Rough figures, taken from calculations and perturbed at random.

The entry for the Be_{Ga}–Cl_{O} pair in monoclinic Ga2O3 records the approximate hybrid DFT (HSE06) complex binding energy for neutral pair from neutral constituents (positive means attraction) as about 4.10 eV.
Q: What is the approximate hybrid DFT (HSE06) complex binding energy for neutral pair from neutral constituents (positive means attraction) for the Bi_{Si}–F_{i} pair in diamond cubic Si (Fd-3m)? A: 1.14 eV.
Entry for the Al_{B}–N_{B} pair in hexagonal BN: approximate hybrid DFT (HSE06) complex binding energy for neutral pair from neutral constituents (positive means attraction) = 0.5 eV.
Within the approximate hybrid DFT (HSE06) approximation, the complex binding energy for neutral pair from neutral constituents (positive means attraction) for Al on Si's site next to B on Si's site in HfSiO4 (I41/amd) (remark: Al_Si–B_Si can rearrange into a lower defect) takes the value 0.8 eV.
Property: complex binding energy for neutral pair from neutral constituents (positive means attraction); system: the Ge_{La}–V_{O} pair in A-La2O3; approximate hybrid DFT (HSE06) value: about 2.30 eV.
Estimated complex binding energy for neutral pair from neutral constituents (positive means attraction) for the Al_{Ga}–Sn_{In} pair in monoclinic ZnGaInO4 (P2/m, compositionally ordered alloy) (approximate hybrid DFT (HSE06)): 0.2 eV.
